Output of a DFT surrogate for known or invented materials:

ML-DFT-r2SCAN gives the (001) surface plane of Na2BeGeO4 (space group P21/c) (from the bulk band edges) a valence band maximum below the vacuum level of 6.07 eV.

ML-DFT-r2SCAN gives the (11-20) surface plane of Rb3Y2(NH2)9 (space group R-3c) (from the bulk band edges) a valence band maximum below the vacuum level of 3.73 eV.

ML-DFT-HSE06 predicts that the (11-20) surface of Al3Ge2Sb3 (space group R3m) (from the bulk band edges) has a valence band maximum below the vacuum level of 4.84 eV.

ML-DFT-HSE06 gives the (010) surface plane of YNbO4 (yttrium orthoniobate) (space group C2/c) (from the bulk band edges) a valence band maximum below the vacuum level of 8.45 eV.

ML-DFT-HSE06 gives the (001) surface of Be6Cd3Si3Se4S8 (space group Ibam) (from the bulk band edges) a valence band maximum below the vacuum level of 5.61 eV.

ML-r2SCAN+U predicts that the (100) surface plane of MgCaO2 (space group I41/amd) (from the bulk band edges) has a valence band maximum below the vacuum level of 4.63 eV.

ML-DFT-HSE06 predicts that the (331) surface plane of TlBa2TaO6 (space group Fm-3m) (from the bulk band edges) has a valence band maximum below the vacuum level of 6.37 eV.

ML-r2SCAN+rVV10 gives the (100) surface plane of Ce2Y2O7 (space group Fd-3m) (from the bulk band edges) a valence band maximum below the vacuum level of 5.11 eV.